Task: estimate the ML-r2SCAN result for Ga3WY [P1, #1].
Answer: plasma frequency 2.38 eV

Q: What does ML-r2SCAN, from the Fermi surface give for ordered BaGa0.5Al0.5 [R3m, #160]?
A: The mean plasma frequency is 1.82 eV.

Task: estimate the ML-r2SCAN result for Ga8Mn9Ti3Th4 [P-42m, #111].
Answer: plasma frequency 1.59 eV

Task: estimate the ML-r2SCAN result for Al2Y4Se [C2/m, #12].
Answer: plasma frequency 2.33 eV

Q: What does ML-r2SCAN give for Ca2Al6Ga3Ge3Ir6C6 [P-6m2, #187]?
A: The plasma frequency is 3.26 eV.

Task: estimate the ML-r2SCAN result for RhPd3Ag6CrLa24 [P-3m1, #164].
Answer: plasma frequency 1.88 eV

Task: estimate the ML-r2SCAN result for SnGaCo [I41/a, #88].
Answer: plasma frequency 2.76 eV

Q: What does ML-r2SCAN give for AlZnIr2Ca2 [Ibam, #72]?
A: The plasma frequency is 3.48 eV.

Task: estimate the ML-r2SCAN result for Ir2Sr2Ge [C2/c, #15].
Answer: plasma frequency 1.86 eV

Task: estimate the ML-r2SCAN result for Ga2RhRuY [I-4m2, #119].
Answer: plasma frequency 2.65 eV

Task: estimate the ML-r2SCAN result for Ba3SrSi2Pd12 [Pmm2, #25].
Answer: plasma frequency 2.74 eV

Task: estimate the ML-r2SCAN result for L12 In3Yb.
Answer: plasma frequency 5.50 eV

Task: estimate the ML-r2SCAN result for Co4ThPr [F-43m, #216].
Answer: plasma frequency 2.76 eV

Task: estimate the ML-r2SCAN result for GaCu2La [Pmmn, #59].
Answer: plasma frequency 3.59 eV

Task: estimate the ML-r2SCAN result for Al2Cu2Pd2HfMg [P-4m2, #115].
Answer: plasma frequency 4.98 eV

Q: What does ML-r2SCAN give for GaNi6Mg5 [Immm, #71]?
A: The plasma frequency is 5.44 eV.

Task: estimate the ML-r2SCAN result for Hf2Zr4C4O3 [P21/m].
Answer: plasma frequency 3.66 eV

Q: What does ML-r2SCAN, from the Fermi surface give for IrMn2 [Pmmn, #59]?
A: The mean plasma frequency is 3.00 eV.

Q: What does ML-r2SCAN+rVV10 give for PtCoCa [P4/nmm, #129]?
A: The plasma frequency is 3.62 eV.

Q: What does ML-r2SCAN give for SnZn4Mg2Ge3 [P-4m2, #115]?
A: The plasma frequency is 5.24 eV.

Task: estimate the ML-r2SCAN result for NbTi4Mg2NaB6C10 [P1, #1].
Answer: plasma frequency 2.82 eV

Task: estimate the ML-r2SCAN result for Re14Sc14SbTe [C2/m, #12].
Answer: plasma frequency 1.85 eV

Q: What does ML-r2SCAN give for Sn9Eu5Li6 [C2/m, #12]?
A: The plasma frequency is 1.53 eV.

Task: estimate the ML-r2SCAN result for SnMg2 [Fd-3m].
Answer: plasma frequency 2.70 eV